Estimated by a model fitted to DFT

I4/mmm BaO2(110) on R-3m Sr3P2O8(01-15) was studied in ML-r²SCAN+rVV10, where its ideal work of separation (W_sep) equals 0.8 J/m². Hf(10-10)/CuSe2(010) was studied in ML-r²SCAN+rVV10, where its ideal work of separation (W_sep) equals 4.33 J/m².